To the reader: each result here is what a machine-learned model estimates the named functional would give, not a calculation or measurement. Some random noise has been added.

For reference, the ML-estimated r2SCAN separation energy per unit area (after relaxation, impurity kept on the side that minimizes the energy) for Ag(111) bonded to OsO2(101) (rutile structure) with 2.0e14 H atoms per square centimetre in between (remark: not checked against measurements) is 0.4 J/m².
The relaxed separation energy per unit area for W(110) on andalusite-type Al2SiO5(001) with 9.8e14 atoms/cm² of F trapped beneath the film (remark: this method failed a lab check: a work of adhesion's change between two substrates), according to ML-estimated r2SCAN+rVV10, is about 1.16 J/m².
The predicted segregation energy (negative when the best interface site is more stable than a site inside the semiconductor) for PdGe on Si(111) with the Ga_Si substitutional defect at the interface (remark: an idealized interface), using ML-estimated r2SCAN, is -0.92 eV.
Note that the ML-estimated r2SCAN work of separation (relaxed separated slabs minus the joined interface, per unit area, with the impurity on its preferred side) for TiN(001) on Ru-ended caesium chloride-type RuSi(111) with Cr at 0.33 monolayer coverage between them (remark: not checked against measurements) is 2.88 J/m².
Within ML-estimated r2SCAN, the relaxed separation work (lower of the values for leaving the impurity on the film or on the substrate) for an interface holding C at 0.45 monolayer coverage between Fe(110) and MoB(112) (α-MoB structure) (remark: not checked against measurements) comes to 3.6 J/m².
The table lists the ML-estimated HSE06 pair binding energy (neutral charge states, negative if unbound) for the Cd monovacancy with Ge substituting for Cd as its nearest neighbour in CdTe as about 1.43 eV.
For the interfacial work of separation (both surfaces relaxed, impurity retained by the one that binds it more strongly) of ZrSi(210) (FeB structure) coated with Al(111), with 7.3e14 atoms/cm² of O at the boundary (remark: this method has passed no lab check, and failed one on pairs that react), ML-estimated r2SCAN+rVV10 yields 1.3 J/m2.
Checked the ML-estimated HSE06 pair binding strength (energy by which the neutral pair lies below its separate neutral constituents) for the first-neighbour pair formed by one Si atom in place of a host S atom and substitutional Re on the Zn site in ZnS and got 4.1 eV.
Q: What is the ML-estimated HSE06 defect-pair binding energy for a pair of adjacent defects in SiGe (F-43m) comprising the Bi-on-Ge substitution and Ru on the Ge sublattice (remark: all defects neutral)? A: 1.5 eV.
The value we adopt for the ML-estimated HSE06 complex binding energy (sum of the two neutral formation energies minus that of the neutral pair) of a single Mn adatom paired with one Mn atom in place of a host Mo atom at nearest-neighbour distance in monolayer MoS2 is about 3.3 eV.
